Properties predicted by machine learning for known or invented materials (not first-principles results).

When amorphous Ta73Zr16Sc11 oxide is calculated with ML-r2SCAN (remark: a learned potential made the glass), the static k value is 19.5.

When AuIn3Mg18Se2 (01-11) (space group P3m1, #156) is calculated with ML-RPBE, the RPBE adsorption energy of H is -0.14 eV.